Estimated by a model fitted to DFT

- Pd2B(010) [Pnnm]/InP(100) [F-43m] interface: ML-r²SCAN+rVV10 (remark: this method failed a lab check: work of separation) ideal work of separation 1.7 J/m²
- Zn2PN3(100) [Cmc2_1]/BiNbO4(010) [Pnna] interface: ML-r²SCAN+rVV10 ideal work of separation 0.9 J/m²
- TaS3(10-1) [P2_1/m]/CoSn2(101) [I4/mcm] interface: ML-r²SCAN+rVV10 ideal work of separation 0.3 J/m²
- ZrC(100) [Fm-3m]/HfRu(110) [Pm-3m] interface: ML-r²SCAN+rVV10 ideal work of separation 2.9 J/m²
- YCo5(0001) [P6/mmm]/Co2Si(101) [Pnma] interface: ML-r²SCAN+rVV10 ideal work of separation 4.5 J/m²
- LaZn(110) [Pm-3m]/Co(100) [Fm-3m] interface: ML-r²SCAN+rVV10 ideal work of separation 3.1 J/m²
- Sc5Ge3(0001) [P6_3/mcm]/GaP(111)B [F-43m] interface: ML-r²SCAN+rVV10 (remark: this method failed a lab check: work of separation) ideal work of separation 2.8 J/m²
- Imma BaAg2(011) on I-42m Zr3GeO8(101): ML-r²SCAN+rVV10 (remark: this method failed a lab check: work of separation) ideal work of separation 1.9 J/m²
- CuInO2(11-20) [R-3m]/CuBS2(101) [I-42d] interface: ML-r²SCAN+rVV10 ideal work of separation 1 J/m²
- InAs(110) [F-43m]/Mg2Sn(111) [Fm-3m] interface: ML-r²SCAN+rVV10 ideal work of separation 0.8 J/m²
- Sn(110) [I4_1/amd]/LaMg2(110) [Fd-3m] interface: ML-r²SCAN+rVV10 ideal work of separation 2.2 J/m²
- ZrTe(10-10) [P-6m2]/Ni3Si(110) [Pm-3m] interface: ML-r²SCAN+rVV10 ideal work of separation 2 J/m²
- Ac(111) [Fm-3m]/CdBr2(0001) [P6_3mc] interface: ML-r²SCAN+rVV10 (remark: this method failed a lab check: work of separation) ideal work of separation 0.7 J/m²
- Pm-3m LaSn3(110) on Pm-3m CoAl(110): ML-r²SCAN+rVV10 ideal work of separation 2.3 J/m²
- ZrSi2(001) [Cmcm]/MoC(10-10) [P-6m2] interface: ML-r²SCAN+rVV10 ideal work of separation 3.7 J/m²
- Pt(001)/W-terminated W2B(001): ML-r²SCAN+rVV10 (remark: this method has passed no lab check, and failed one on pairs that react) ideal work of separation 6.7 J/m²
- CuZn(110) on Ta-ended TaN(10−12) (tungsten carbide structure): ML-r²SCAN+rVV10 (remark: this method has passed no lab check, and failed one on pairs that react) ideal work of separation 3.4 J/m²
- YScO3(001) [Pnma]/LaScO3(001) [Pnma] interface: ML-r²SCAN+rVV10 ideal work of separation 3.5 J/m²
- P-3m1 Ni2In3(0001) on P21/m In6S7(001): ML-r²SCAN+rVV10 (remark: this method failed a lab check: work of separation) ideal work of separation 1.1 J/m²
- ZnTe(111)A [F-43m]/CdS(0001)A [P6_3mc] interface: ML-r²SCAN+rVV10 ideal work of separation 1.3 J/m²
- P63/mmc Nd(0001) on P4/mbm Nb3B2(110): ML-r²SCAN+rVV10 ideal work of separation 3.3 J/m²
- Au(100) [Fm-3m]/TiAl3(001) [I4/mmm] interface: ML-r²SCAN+rVV10 ideal work of separation 3.5 J/m²
- LaRh2(100) [Fd-3m]/HfSi(110) [Pnma] interface: ML-r²SCAN+rVV10 ideal work of separation 3.7 J/m²
- TiSe2(0001) [P-3m1]/Ti2O3(11-20) [R-3c] interface: ML-r²SCAN+rVV10 ideal work of separation 0.6 J/m²
- Pt(100) [Fm-3m]/AgLaOS(001) [P4/nmm] interface: ML-r²SCAN+rVV10 (remark: this method failed a lab check: work of separation) ideal work of separation 2.3 J/m²
- Hf2Si(001) [I4/mcm]/RbIO3(11-20) [R3m] interface: ML-r²SCAN+rVV10 (remark: this method failed a lab check: work of separation) ideal work of separation 6.1 J/m²
- Bi(01-12) [R-3m]/Ag2MoO4(110) [Fd-3m] interface: ML-r²SCAN+rVV10 (remark: this method failed a lab check: work of separation) ideal work of separation 0.8 J/m²
- Hf2Te(100) [C2/m]/Sr3Ti2O7(001) [I4/mmm] interface: ML-r²SCAN+rVV10 (remark: this method failed a lab check: work of separation) ideal work of separation 1.1 J/m²
- GeS(100) [Pnma]/Rb2P3(001) [Fmmm] interface: ML-r²SCAN+rVV10 ideal work of separation 0.3 J/m²
- NbN(10-11) [P-6m2]/Pt3Ge2(001) [Pnma] interface: ML-r²SCAN+rVV10 ideal work of separation 3.1 J/m²
- Nb5Si3(101) [I4/mcm]/V2GaC(0001) [P6_3/mmc] interface: ML-r²SCAN+rVV10 ideal work of separation 4.6 J/m²
- TiH2(101) [I4/mmm]/IrGe4(0001) [P3_121] interface: ML-r²SCAN+rVV10 ideal work of separation 2.2 J/m²